Properties predicted by machine learning for materials that may not exist (not calculations).

When amorphous Bi37Te29Zr25Hf9 oxide is calculated with ML-r2SCAN+rVV10 (remark: a learned potential made the glass), the mean bond distance is 2.153 Å.